Machine-learning estimates, not calculations

formula & theory & remark & interfacial work of separation [J/m2] \\
\hline
orthorhombic Mg$_2$PN$_3$ (100)/cubic Na$_2$O (111) stack & estimated r2SCAN+rVV10 & - & 0.59 \\
tetragonal WSi$_2$ (001)/cubic PdSb$_2$ (110) stack & estimated r2SCAN+rVV10 & - & 2.22 \\
hexagonal C (0001)/hexagonal BaAgSb (0001) stack & estimated r2SCAN+rVV10 & this method failed a lab check: work of separation & 0.39 \\
Pnma ZrGe(110) on Fm-3m ScAs(100) & estimated r2SCAN+rVV10 & - & 1.27 \\